Task: estimate the ML-r2SCAN with HSE06 band edges result for HfW2 on diamond(110) (remark: this method failed a lab check).
Answer: electron barrier 4.30 eV

Q: What does ML-DFT (r2SCAN) give for the Cs–Si antisite pair in CsAlSi (P4/nmm) (charge: 0)?
A: The energy to exchange two nearby atoms is 3.76 eV.